Machine-learning estimates, not calculations

We ran ML-HSE06 on P on O's site next to Ti on Hf's site in monoclinic HfO2 (P21/c) (remark: shallow levels aren't counted) and found that its charge-state transition level (3+/-) referenced to the VBM is 2.58 eV.